Estimates from a network trained on simulations (not simulated directly).

formula & symmetry & functional & IP [eV] \\
\hline
Gd$_2$CuGeO$_6$(10-14) surface & R-3 & ML-r2SCAN & 5.88 \\